Crystal; Symmetry; Functional; Conduction-band spin splitting [meV]
Bi4In2S9; P-3c1; ML-r2SCAN with spin–orbit coupling; 0.0
Fr2RbAsF6; Fm-3m, #225; ML-r2SCAN with spin–orbit coupling; 0.0